# Predictions of a model fitted to DFT for real and hypothetical materials

Within ML-HSE06 + SOC, an AlAs1−xSbx (x = 0.75)/GaSb heterostructure on MgS0.5Te0.5(110) (remark: this method failed a lab check) is found to have a ΔEc (GaSb relative to AlAs0.25Sb0.75) of -0.17 eV.

amorphous Cr37Pb35Te28 oxide was studied in ML-r2SCAN (remark: a learned potential made the glass), where its static relative permittivity εr equals 19.1.